ML-r2SCAN meta-GGA gives V6PtLu (Pm-3) a B0 of 154 GPa.
ML-r2SCAN meta-GGA gives double perovskite Ca2GaNbO6 a B0 of 180 GPa.